# Approximate values from a learned model for possibly hypothetical materials

When amorphous SiO2/HfO2 with an oxide layer of 75% B and 25% W is calculated with ML-r2SCAN (remark: a learned potential made the glass; this method failed a lab check; the HfO2 is largely crystalline), the ΔVth is -0.197 V. When amorphous SiO2/HfO2 with an oxide layer of 50% Al and 50% Tc is calculated with ML-r2SCAN (remark: a learned potential made the glass; this method failed a lab check; the HfO2 is largely crystalline), the ΔVth is -0.043 V. When the a-SiO₂/a-HfO₂ interface with Mg–Ta oxide interlayer (cation ratio 75:25) is calculated with ML-r2SCAN (remark: a learned potential made the glass; this method failed a lab check; the HfO2 is largely crystalline), the ΔVth is -0.256 V. We ran ML-r2SCAN on amorphous SiO2/HfO2 with an oxide layer of 75% Li and 25% La (remark: a learned potential made the glass; this method failed a lab check; the HfO2 is largely crystalline) and found that its ΔVth is -0.836 V.